Estimates for ideal, clean interfaces

Formula & Theory & Remark & Interfacial work of separation [J m⁻²] \\
\hline
SnS$_{2}$(0001)/RbHgF$_{3}$(110) interface & ML-estimated r2SCAN+rVV10 & - & 0.21 \\
LaRh(010)/Y$_{3}$Ge$_{5}$(001) interface & ML-estimated r2SCAN+rVV10 & - & 2.01 \\
Pnma SrRuO3(010) on P63mc PbI2(0001) & ML-estimated r2SCAN+rVV10 & this method failed a lab check: work of separation & 0.52 \\
P6/mmm FeSn(20-21) on Pbcm TlF(100) & ML-estimated r2SCAN+rVV10 & this method failed a lab check: work of separation & 0.34 \\
ZrTe$_{2}$(0001)/ThO$_{2}$(111) interface & ML-estimated r2SCAN+rVV10 & this method failed a lab check: work of separation & 0.58 \\
P63/mmc MnAs(10-10) on Pm-3m PbTiO3(110) & ML-estimated r2SCAN+rVV10 & this method failed a lab check: work of separation & 0.8 \\
NiGe(011)/tetragonal MoO$_{2}$(100) interface & ML-estimated r2SCAN+rVV10 & - & 1.01 \\
Pm-3m ZrRu(100) on Fm-3m BaO(100) & ML-estimated r2SCAN+rVV10 & this method failed a lab check: work of separation & 1.31 \\